triclinic Pa$_6$Mn$_2$Cu$_2$O$_{19}$ (space group P-1, no. 2) / ML-hybrid DFT (HSE06) / estimated electronic band gap: 2.24 eV
trigonal LaAl$_7$SbAu$_7$Se$_{15}$ (space group P312, no. 149) / ML-hybrid DFT (HSE06) / estimated electronic band gap: 1.96 eV
AuH (space group C2/m) / ML-DD-r2SCANH with spin-orbit coupling / estimated electronic band gap: 0.65 eV
triclinic Sr$_2$Np$_2$MoH$_{14}$ (space group P1, no. 1) / ML-hybrid DFT (HSE06) / estimated electronic band gap: 1.58 eV